Learned estimates of DFT results for known or invented materials.

We ran ML-HSE06 hybrid DFT on CaLaAlSe4 (P21/m) and found that its estimated band gap is 1.8 eV. When I4/mmm Tb2O2Te(101) on P63mc GaN(11-20) is calculated with ML-r2SCAN+rVV10 (remark: this method failed a lab check), the work of separation is 1.2 J/m². When Si0.67Mg0.33O1.256N0.276 glass is calculated with ML-r2SCAN+rVV10 (remark: a learned potential made the glass), the density is 2.7 g/cm³. We ran ML-r2SCAN+rVV10 with HSE06 band edges on LuN (100) covered by CaSO4 (100) and found that its valence offset (film less substrate) is -4.9 eV. When the Pd–Y antisite pair in La7Y3P4Pd2 (C2) (charge: 0) is calculated with ML-r2SCAN meta-GGA, the energy to exchange two nearby atoms is 2.0 eV. When CaMg2Ti2Ga9Ir(31-2) (Cm) is calculated with ML-r2SCAN meta-GGA, the work function is 4.1 eV. When bilayer SbS2Br2 is calculated with ML-r2SCAN+rVV10 (remark: this method failed a lab check), the work of separation is 0.22 J/m². When CsZnP (Pmna) is calculated with ML-r2SCAN+rVV10, the mean electron effective mass is 0.5 m_e. When the junction between β-Al1.25In0.5Ga0.25O3 and β-Al0.5In0.25Ga1.25O3 grown on β-Al0.5In0.25Ga1.25O3(010) is calculated with an ML model of a dielectric-dependent hybrid+SOC (remark: this method failed a lab check), the electron barrier from the first layer into the second is -0.2 eV. We ran ML-r2SCAN meta-GGA on crystalline Ru on SiO2 (remark: a learned potential made the glass; this method failed a lab check) and found that its effective work function is 4.6 eV. We ran ML-r2SCAN meta-GGA on ScPd3 on a Cd2SeTe (001) substrate and found that its interface energy is 0.4 J/m². We ran ML-HSE06+SOC on GaSb/In0.875Al0.125As on InP(110) (remark: this method failed a lab check) and found that its electron barrier from the first layer into the second is -0.6 eV. When the (100) surface of Hf3N4 (trihafnium tetranitride) (Pnma) is calculated with ML-r2SCAN+rVV10, the ionization energy is 5.7 eV. We ran ML-r2SCAN+rVV10 on ML MoSi2N4 in contact with HfSiS and found that its unrelaxed work of separation is 0.3 J/m². We ran ML-r2SCAN meta-GGA on EuH2P2O7 (C2/c) and found that its hole mass is 41 m_e. We ran ML-HSE06 hybrid DFT on ScTaRh2Sb2(110) (Pmn21) (from the bulk band edges) and found that its ionization energy is 4.3 eV.